# Output of a DFT surrogate for materials that may not exist (not simulated directly)

| crystal | symmetry | case | method | remark | result |
|---|---|---|---|---|---|
| Ba3Sb2S7 | C2/c | Si on Sb's site, in the growth that favours it most | ML-r²SCAN+rVV10 with HSE06 band edges | further charges may be stable | E_form (EF at midgap) 1.30 eV |
| CTe2O3F2 | P3121, No. 152 | - | ML-DFT-HSE06 | - | predicted bandgap 3.48 eV |
| La2(SeO4)3 | R-3c, No. 167 | - | ML-DFT-r2SCAN | - | high-frequency dielectric constant ε∞ 2.50 |
| YAP (YAlO3) | - | (100)-oriented surface | an ML model of the study of adsorption in HSE06 (starting from r²SCAN's structures) | - | energy of adsorption of OH from the Heyd–Scuseria–Ernzerhof (HSE06) functional 1.03 eV |
| Sc2In6Si4TeS3 | P31m | - | ML-DFT-r2SCAN | - | bulk modulus 49.1 GPa |
| MnC10O2N8H8 | P-1, No. 2 | - | ML-DFT-r2SCAN | - | static dielectric constant 4.60 |
| amorphous Si75Y25 oxynitride with 8% N | - | - | an ML model of a learned potential | - | density 3.03 g/cm³ |
| orthorhombic Sr2Nb2O7(010) with a trigonal Sb2Te(0001) overlayer | - | - | ML-r²SCAN+rVV10 | this method failed a lab check | work of separation per unit area 0.32 J m-2 |